A machine-learned model estimated all of the following values to approximate the stated functional; they are not calculations or measurements. Some random noise has been added.

Question: For Pt at an interstitial site at the buried interface of amorphous PrYO3-covered Ge(001) (remark: an idealized interface; a learned potential made the glass), what is the best-site segregation energy in surrogate r2SCAN? Answer: -1.55 eV.
Modelling Sb at a site normally held by Si at the interface that SiGe(110) forms with TiPt8 (remark: an idealized interface) with surrogate r2SCAN, one finds that the interface segregation energy (lowest-energy interface site minus semiconductor bulk site) is -1.14 eV.
In the case of Ag at an interstitial site at the interface that Si(001) forms with CaAl2 (relaxed from COD 1010450) (remark: an idealized interface), the dopant segregation energy from surrogate r2SCAN is -2.59 eV.
Property: bulk-to-interface transfer energy (dopant energy at the best interface site minus that in the semiconductor); system: substitutional P at the Ge(111) face beneath a layer of CoSi2 (remark: an idealized interface); surrogate r2SCAN value: -1.48 eV.
When amorphous Al2O3 on Si3Ge(001) with the Cl_i defect at the interface (remark: an idealized interface; a learned potential made the glass) is treated with surrogate r2SCAN, the best-site segregation energy (interface minus semiconductor interior) is -2.8 eV.
For the segregation energy (negative when the best interface site is more stable than a site inside the semiconductor) of an interstitial Ru atom in the interfacial region of amorphous TiZrO4/Ge(001) (remark: an idealized interface; a learned potential made the glass), surrogate r2SCAN yields -0.7 eV.
The value we adopt for the surrogate r2SCAN best-site segregation energy of amorphous Al0.9Mg0.1O1.45 on SiGe(001) with substitutional As on the Si site at the interface (remark: an idealized interface; a learned potential made the glass) is -1.2 eV.
In the case of the ScB2/Si(001) interface with the Te-on-Si substitution (remark: an idealized interface), the best-site segregation energy from surrogate r2SCAN is about -2.02 eV.
For the solute segregation energy (energy with the dopant at its preferred interface site less that with it in the semiconductor) for Zr at an interstitial site at the plane of contact between Pt and Ge(001) (remark: an idealized interface), the surrogate r2SCAN value is -3.0 eV.
Evaluating the interface segregation energy (referenced to the dopant inside the semiconductor, negative if the best interface site attracts it) for a substitutional Sb atom at the plane of contact between CaBi2 and Si(001) (remark: an idealized interface) with surrogate r2SCAN gives -2.1 eV.
Within surrogate r2SCAN, the segregation energy per atom (most stable interface position minus a position inside the semiconductor) for substitutional Ge on the Si site at the interface of CuAl2 on Si(001) (remark: an idealized interface) comes to about -0.2 eV.
Density functional theory with surrogate r2SCAN puts the interface segregation energy for substitutional N placed at the alpha-FeSi2-on-Si(001) interface (remark: an idealized interface) at -1.0 eV.
